Estimates from a network trained on simulations for possibly hypothetical materials (not first-principles results):

hexagonal indium(III) phosphide in P63mc, magnesium substitutional on indium / ML-r2SCAN+rVV10 with HSE06 band edges (remark: further charges may be stable) / (0/-) thermodynamic transition level below the conduction band edge: 1.43 eV
Zr3SiO8 in I-42m, V on Zr's site / ML-DFT-HSE06 (remark: further charges may be stable) / (0/-) thermodynamic transition level below the conduction band edge: 2.90 eV
orthorhombic yttrium cobaltite, nickel substitutional on cobalt / ML-r2SCAN with HSE06 band edges (remark: further charges may be stable) / (0/-) thermodynamic transition level below the conduction band edge: 1.68 eV
tetragonal NiBaSeCl in P4/nmm, nickel-site vacancy / ML-DFT-HSE06 (remark: further charges may be stable) / (0/-) thermodynamic transition level below the conduction band edge: 1.09 eV
monoclinic CuNdS2 in P21/c, nitrogen substitutional on sulfur / ML-r2SCAN with HSE06 band edges (remark: further charges may be stable; 4f levels left out) / (0/-) thermodynamic transition level below the conduction band edge: 1.89 eV
ErBi2O4Cl in P4/mmm, Mg on Er's site / ML-r2SCAN with HSE06 band edges (remark: further charges may be stable; 4f levels left out) / (0/-) thermodynamic transition level below the conduction band edge: 1.99 eV
BaNbSbO6 in P-31c, V on Nb's site / ML-DFT-HSE06 (remark: further charges may be stable) / (0/-) thermodynamic transition level below the conduction band edge: 1.22 eV
triclinic BaP8 in P-1, silicon substitutional on phosphorus / ML-DD-RSH-CAM (remark: further charges may be stable) / (0/-) thermodynamic transition level below the conduction band edge: 0.98 eV
orthorhombic InBiBa2S5 in Cmc21, nitrogen substitutional on sulfur / ML-DFT-HSE06 (remark: further charges may be stable) / (0/-) thermodynamic transition level below the conduction band edge: 1.77 eV
Rb2CdH4 in Pnma, H vacancy / ML-DFT-HSE06 (remark: further charges may be stable) / (0/-) thermodynamic transition level below the conduction band edge: 1.01 eV
Na3NbO4 in I-43m, Nb on Na's site / ML-DFT-HSE06 (remark: further charges may be stable) / (0/-) thermodynamic transition level below the conduction band edge: 1.01 eV
tetragonal SrSiAs2 in I-42d, strontium self-interstitial / ML-DFT-HSE06 (remark: further charges may be stable) / (0/-) thermodynamic transition level below the conduction band edge: 0.10 eV
orthorhombic ordered Hg0.5Zn0.5Se in Pna21, lithium substitutional on zinc / ML-DFT-HSE06 (remark: further charges may be stable) / (0/-) thermodynamic transition level below the conduction band edge: 1.07 eV
Ca2SiTe4 in Pnma, interstitial Si / ML-r2SCAN+rVV10 with HSE06 band edges (remark: further charges may be stable) / (0/-) thermodynamic transition level below the conduction band edge: 0.53 eV
orthorhombic HgAu2SiSe4 in Pmn21, gold-site vacancy / ML-DD-RSH-CAM (remark: further charges may be stable) / (0/-) thermodynamic transition level below the conduction band edge: 0.93 eV
BaAu2O4 in I41/a, C on O's site / ML-DFT-HSE06 (remark: further charges may be stable) / (0/-) thermodynamic transition level below the conduction band edge: 0.86 eV
tetragonal ordered CuIn0.5Al0.5S2 in I-42m, zinc substitutional on indium / ML-DFT-HSE06 (remark: further charges may be stable) / (0/-) thermodynamic transition level below the conduction band edge: 1.62 eV
orthorhombic ordered Sn0.25Ge0.75O2 in Immm, chlorine substitutional on oxygen / ML-r2SCAN with HSE06 band edges (remark: further charges may be stable) / (0/-) thermodynamic transition level below the conduction band edge: 0.01 eV
monoclinic CdAg2SiTe2S2 in C2, sulfur-site vacancy / ML-DD-RSH-CAM (remark: further charges may be stable) / (0/-) thermodynamic transition level below the conduction band edge: 0.31 eV
BaBiSbO6 in P-31c, N on O's site / ML-DD-RSH-CAM (remark: further charges may be stable) / (0/-) thermodynamic transition level below the conduction band edge: 1.30 eV
orthorhombic ZnCu2GeSe2S2 in Pmn21, aluminum substitutional on germanium / ML-r2SCAN with HSE06 band edges (remark: further charges may be stable) / (0/-) thermodynamic transition level below the conduction band edge: 1.39 eV
rhombohedral lithium hexafluoroarsenate in R-3, fluorine-site vacancy / ML-DFT-HSE06 (remark: further charges may be stable) / (0/-) thermodynamic transition level below the conduction band edge: 2.72 eV
Bi2AsS2 in C2/m, As vacancy / ML-r2SCAN+rVV10 with HSE06 band edges (remark: further charges may be stable) / (0/-) thermodynamic transition level below the conduction band edge: 0.16 eV
tetragonal VNbCu6Te8 in P-42m, titanium substitutional on niobium / ML-DFT-HSE06 (remark: further charges may be stable) / (0/-) thermodynamic transition level below the conduction band edge: 1.29 eV